# Values estimated by a neural network for possibly hypothetical materials (not first-principles results)

ML-r²SCAN+rVV10 run on NaInHfCl6 (P-31c) finished: CBM effective mass = 2.59 m0
ML-DFT (r2SCAN) run on Zn2Co3IrS8 (R-3m) finished: CBM effective mass = 0.79 m0
ML-HSE06 with spin-orbit coupling where it matters, over all directions run on Ba₆InGa₃N₈ (#8), carriers: electrons finished: CBM effective mass = 0.44 m0
ML-r²SCAN, without spin-orbit coupling, over all directions run on Lu₂MgPbO₆ (#14) finished: CBM effective mass = 0.56 m0
ML-r²SCAN+rVV10 run on CsKIn₂Br₇Cl (#11) finished: CBM effective mass = 0.56 m0
ML-r²SCAN+rVV10 run on C24H40FeN2O4 (P-1) finished: CBM effective mass = 16.2 m0
ML-r²SCAN+rVV10, without spin-orbit coupling, over all directions run on BeGa₂Se₄ (#82) finished: CBM effective mass = 0.28 m0
ML-r²SCAN+rVV10 run on C₆H₆LaNO₈S (#2) finished: CBM effective mass = 9.7 m0
ML-HSE06 with spin-orbit coupling where it matters, over all directions run on Be₂AlPN₄ (#31) finished: CBM effective mass = 0.54 m0
ML-DFT (r2SCAN) run on Na₂LiPdF₆ (#57) finished: CBM effective mass = 7.2 m0
ML-r²SCAN+rVV10 run on YCuF₆ (#12) finished: CBM effective mass = 12.8 m0
ML-DFT (r2SCAN) run on RbZrBiCO₆ (#15) finished: CBM effective mass = 0.93 m0
ML-DFT (r2SCAN) run on Sr₂MgV₂O₈ (#166) finished: CBM effective mass = 3.9 m0
ML-DFT (r2SCAN) run on Na₃Pb₂PaS₆ (#166) finished: CBM effective mass = 16.4 m0
ML-r²SCAN+U run on Ni₂WO₄(O₂) (#60) finished: CBM effective mass = 2.51 m0
ML-r²SCAN+U run on Li₄Mn₄Ni₃As₂O₁₉ (#9) finished: CBM effective mass = 2.42 m0